Properties predicted by machine learning for known or invented materials

1. SrGaSiGePt2 in P-3, neutral Pt vacancy, Pt-rich: ML-r2SCAN formation energy 2.16 eV
2. rhombohedral Al4LaSr in R-3m: ML-r2SCAN estimated energy gap 0.00 eV
3. orthorhombic OSeY2 in Immm: ML-PBEsol modulus of rigidity 47.2 GPa
4. monolayer WS2 on Cu3Au(111): ML-r²SCAN+rVV10 with HSE06 band edges (remark: this method failed a lab check) E_c − E_F at the interface 0.60 eV
5. amorphous SiO2/HfO2 with a mixed-oxide dipole layer (75% Ag, 25% Ga): ML-r2SCAN (remark: a learned potential made the glass; this method failed a lab check; the HfO2 is largely crystalline) threshold voltage shift -0.795 V
6. triclinic Ca13Hg2(0 1 1) surface in P-1: ML-r2SCAN E_ad of O using r²SCAN -3.25 eV
7. Ti2AlC(0001)/tetragonal GeO2(100) stack: ML-r²SCAN+rVV10 with HSE06 band edges (remark: this method failed a lab check) E_c − E_F at the interface -0.15 eV
8. MgF2(100) with a LiCl(100) overlayer: ML-r²SCAN+rVV10 (remark: this method failed a lab check) work of separation (WoS) 0.33 J/m2
9. trigonal ordered Ge0.025Si0.975C in P3m1, 300 K: ML-r2SCAN κ_L (isotopically pure) 285 W/m-K
10. trigonal Ba3Ir2MgO9 in P-3m1: ML-PBEsol estimated energy gap 0.00 eV
11. Fe(110) contact to monolayer ZrS3: ML-r²SCAN+rVV10 W_ad (unrelaxed) 3.64 J/m2
12. crystalline IrTiC2/ZrO2, with 2 O/nm² at the interface: ML-r2SCAN (remark: a learned potential made the glass) W_sep (unrelaxed) 3.73 J/m2
13. InN(11-20)/InP(111)B heterointerface: ML-r²SCAN+rVV10 with HSE06 band edges valence band offset of InN with respect to InP -0.47 eV
14. triclinic CaGeSe4Zn in P1: ML-HSE06 electronic contribution to the dielectric constant 5.94
15. K4V2Zn7S3O11 in P-1: ML-r2SCAN modulus of rigidity 19.0 GPa
16. cubic CaH6IrNa(2 1 0) surface in F-43m: ML-r²SCAN+rVV10 ionization energy 5.17 eV